The following values are all machine-learning estimates of the named functional's results, rather than calculations or measurements. Some random noise has been added.

This section concerns one carbon atom in an interstitial position added to a vacancy with one Be on neighbouring lattice sites in diamond cubic silicon (remark: all defects neutral), whose stepwise interstitial binding energy in ML-estimated HSE06 is 5.8 eV.
Based on ML-estimated HSE06, the binding energy (neutral pair from neutral constituents, positive means attraction) for a complex of a substitutional sulfur impurity at the germanium site and a substitutional vanadium impurity at the germanium site in zinc-blende SiGe (ordered mixed crystal) is estimated at 1.1 eV.
Property: interstitial trapping energy; system: the nitrogen interstitial trapped by a vacancy with three Sn on neighbouring lattice sites in diamond-cubic Ge (Fd-3m) (remark: all defects neutral); ML-estimated HSE06 value: about 3.0 eV.
ML-estimated HSE06 binding energy Eb (neutral pair from neutral constituents, energy cost of separating the pair) for the In-Bi pair (In_Si–Bi_Ge) in zinc-blende SiGe (No. 216, ordered alloy structure): about 1.6 eV.
Note that the ML-estimated HSE06 E_bind (energy released on pairing) for neutral defects for Co on Si's site next to Mn on Si's site in diamond cubic Si (Fd-3m) is 1.3 eV.
We consider a cluster of one C and two Al substituted next to a vacancy in α-Ge, for which the ML-estimated HSE06 full dissociation energy (cost of separating the cluster into a vacancy and individual dopants, all neutral) is 0.9 eV.
Within ML-estimated HSE06, the neutral-interstitial binding energy for an interstitial aluminum atom attached to a complex of one vacancy and two As on adjoining lattice sites in Ge comes to about 4.7 eV.
For a cluster of two P substituted next to a vacancy in Si with hydrogen at an interstitial site attached, the ML-estimated HSE06 incremental binding energy (separate cluster and interstitial minus the combined complex, all neutral) is 2.6 eV.
For Be on Ge's site next to Sb on Si's site in zinc-blende SiGe (F-43m, an ordered alloy), ML-estimated HSE06 gives the binding energy (positive if they attract) (between neutral defects) as 2.0 eV.
We consider one nickel atom in an interstitial position trapped by the SnV cluster in diamond-cubic germanium, for which the ML-estimated HSE06 incremental binding energy (separate cluster and interstitial minus the combined complex, all neutral) is 3.2 eV.
Checked the ML-estimated HSE06 binding energy of the complex (positive means attraction) for neutral defects for a barium–scandium defect pair (BaGe–ScGe) in zinc-blende SiGe (ordered alloy structure) and got 1.6 eV.
For an Y-on-Ge substitution paired with vanadium in an interstitial position in zinc-blende SiGe (long-range-ordered alloy), the association energy (> 0 is attractive) for neutral pair from neutral constituents expected from ML-estimated HSE06 is 2.2 eV.
ML-estimated HSE06 puts the binding energy (positive if they attract) (between neutral defects) for a Co–Pd defect pair (Coᵢ–Pdᵢ) in diamond cubic Si at 1.04 eV.
ML-estimated HSE06 predicts the binding energy (positive if they attract) (between neutral defects) for Br on Ge's site next to S on Ge's site in diamond-cubic Ge (Fd-3m) to be 2.4 eV.
The association energy for neutral pair from neutral constituents (isolated defects minus complex) that ML-estimated HSE06 assigns to the V<sub>Ge</sub>-Ru<sub>Ge</sub> associate in zinc blende SiGe (long-range-ordered alloy) is 2.1 eV.
The table lists the ML-estimated HSE06 binding energy of the complex (neutral pair from neutral constituents, energy released on pairing) for a complex of N replacing Si and Zr in an interstitial position in zinc-blende SiGe (ordered arrangement of the alloy atoms) as about 2.47 eV.
Property: binding energy of the added interstitial; system: diamond cubic Si (Fd-3m) containing the Cl_i defect attached to a vacant site bordered by four Mg in substitutional positions (remark: all defects neutral); ML-estimated HSE06 value: 5.25 eV.
For reference, the ML-estimated HSE06 complex binding energy (neutral defects, positive if bound) for the C_i–Ru_Si complex in diamond cubic silicon (Fd-3m, cubic) is 1.8 eV.
